Task: estimate the ML-DFT (r2SCAN) result for NbPdCu2 (Pmmn).
Answer: plasma frequency 3.89 eV

Task: estimate the ML-DFT (r2SCAN) result for AlAuPt2 (P4/mmm).
Answer: plasma frequency 4.55 eV

Q: What does ML-DFT (r2SCAN) give for Ni6GaTe2 (Cmmm)?
A: The plasma frequency is 3.32 eV.

Task: estimate the ML-DFT (r2SCAN) result for SmIrZn2 (Pnma).
Answer: plasma frequency 3.00 eV

Q: What does ML-DFT (r2SCAN) give for Sr2CrNi4Ga3 (P-4m2)?
A: The plasma frequency is 2.87 eV.

Q: What does ML-DFT (r2SCAN) give for ordered TiGe1.5Si0.5 (C2221)?
A: The plasma frequency is 4.92 eV.

Task: estimate the ML-DFT (r2SCAN) result for La2CoCu (Amm2).
Answer: plasma frequency 2.76 eV

Task: estimate the ML-DFT (r2SCAN) result for Mg3Fe2NiPd21 (Cm).
Answer: plasma frequency 3.77 eV